tetragonal Sc₅Rh₄Ge₁₀ (space group P4/mbm)
functional: ML-r2SCAN
energy of formation: -0.73 eV per atom

orthorhombic K₂Mn₃Te₄ (space group Ibam)
functional: ML-r²SCAN+rVV10
energy of formation: -0.90 eV per atom

orthorhombic HfZrRhCu (space group Amm2)
functional: ML-r2SCAN
energy of formation: -0.52 eV per atom

monoclinic RbPuTl₂Ga₃S₈ (space group Cc)
functional: ML-r²SCAN+rVV10
energy of formation: -1.07 eV per atom